Estimates, from a fitted model

# ML-estimated band-gap energy [eV]; ML-estimated Debye θ [K]
LaPdAsO6 = 2.33, 413
Ce0.6La0.4O1.915 = 3.30, 433
Tl4Hg0.96Mn0.04I6 = 2.39, 90.5
Gd4 O4 Te4 Ti1 = 0.19, 231
monoclinic Lu1.85La0.15Si2O7 [C2/m] = 7.11, 476
K0.92Cs0.08LaSe2 = 3.16, 211
Ag1 Cs1 Fe1 Se3 = 0.86, 147
Bi3IO4 = 2.30, 190